Calculated results with some random noise added

[approximate HSE06] 4H-SiC [P63mc], F on C's site next to a vacancy of Si: energy of the -2/-3 transition below the conduction band bottom = 0.06 eV
[approximate r2SCAN] AlN, Mo interstitial with charge +2, wurtzite, unpaired electrons: 2: kinetic barrier to long-range diffusion (within the (0 0 1) plane) = 2.43 eV
[approximate HSE06] monoclinic HfO2 [P21/c], one Sr atom in place of a host Hf atom and one H atom in an interstitial position on neighbouring sites (remark: the host may rearrange around Sr_Hf–H_i(+2); a lower state of Sr_Hf–H_i(+2) may be missing; the host may rearrange around Sr_Hf(+1)): energy lowering upon pairing, Sr_Hf(+1) + H_i(+1) → Sr_Hf–H_i(+2) = 0.31 eV